Surrogate-model predictions

We ran ML-estimated hybrid DFT (HSE06) on B on Hf's site next to interstitial O in monoclinic HfO2 (space group P21/c) (remark: shallow levels aren't counted) and found that its E_c − ε(−/0) is 4.03 eV.
When the Cl_{C}-Sc_{Si} associate in 4H-SiC is calculated with surrogate hybrid DFT (HSE06) (remark: shallow levels aren't counted), the E_c − ε(−/0) is 0.3 eV.